Values estimated by a neural network for real and hypothetical materials (not simulated directly):

With ML-r2SCAN+rVV10 with HSE06 band edges, we obtain for Al(001) on La2SiO5(100) (X1 oxyorthosilicate structure) an electron barrier of 2.00 eV.
Calculations on Y on CdTe(001) with ML-DFT (r2SCAN) yield an interface energy of -1.96 J/m².
With ML-DFT (PBEsol), we obtain for Ge6LaTh [#194] a resistivity at 300 K of 28.9 μΩ cm.
With ML-r2SCAN+rVV10, we obtain for amorphous Hf68Si14Zr10Ti8 oxide (remark: a learned potential made the glass) a density of 7.65 g/cm³.
Calculations on an In0.125Al0.8125Ga0.0625As0.875Sb0.125/MgS1−xTex (x = 0.4375) heterostructure (substrate: InAs0.5625P0.4375(110)) with ML-HSE06 with spin–orbit coupling (remark: this method failed a lab check) yield an electron barrier from the first layer into the second of 0.39 eV.
Calculations on Br2Cd2O [#62] with ML-hybrid DFT (HSE06) yield an estimated band gap of 2.83 eV.
Calculations on ScPd3 on InP(110) with ML-DFT (r2SCAN) yield an interface energy of 0.24 J/m².
With ML-r2SCAN+rVV10, we obtain for NSiTh2 (1 0 0) [#122] a surface energy of 1.30 J/m2.